Rough figures, taken from calculations and perturbed at random.

Within approximate r2SCAN+rVV10 with HSE06 band edges, the valence band offset ΔEv (positive if lower in the substrate) for the tetragonal SnO2(100)/wurtz-stannite Cu2MgSiS4(110) interface comes to -2.6 eV.
Entry for substitutional P on Ge site 3 of plane 2, with 1 Ge and 3 Si nearest neighbors, in sample 3 of an amorphous Ti0.33(Si,Ge)0.67 contact to Si0.5Ge0.5: approximate r2SCAN (Ansatz, on VASP's structure) change in electron barrier height (ΔΦB,n) = -0.59 eV.
Using approximate DFT-r2SCAN, we find that the interface segregation energy E_seg with respect to bulk Si for a substitutional Sb impurity (Ge or Si site) at the Si0.5Ge0.5-on-Si(110) interface (incorporated dose: 1.19x10^14 at/cm2) (remark: the alloy is an ordered stand-in) is 0.03 eV.
The Schottky barrier height for holes obtained with approximate r2SCAN with HSE06 band edges for the TiNi2Ga/β-Ga2O3(-201) interface (remark: this method failed its lab check) is 3.80 eV.
When Cl(i) migration in tin dioxide (P42/mnm, rutile, q=+1) is treated with approximate DFT-r2SCAN, the three-dimensional diffusion barrier (upper limit) is 1.3 eV.
With approximate DFT-HSE06, the metastable transition level ε(2+/1+) measured down from the CBM for Cd(Ga)–V(N) in gallium nitride is 2.60 eV.
The entry for GaS on antimonene (remark: this method failed a lab check: barrier for holes) records the approximate r2SCAN+rVV10 with HSE06 band edges valence band offset ΔEv (positive if lower in the top layer) as about 1.74 eV.
Entry for phosphorus occupying the nitrogen site at the boundary between the In0.25Ga0.75N layer and the underlying GaN(0001) (incorporated dose: 2.85x10^14 at/cm2): approximate DFT-HSE06 dopant energy in bulk In0.25Ga0.75N relative to bulk GaN = -0.23 eV.
[approximate DFT-r2SCAN] The GB segregation free energy for the Co host with Si solute at T = 700 K is about -0.4 eV.
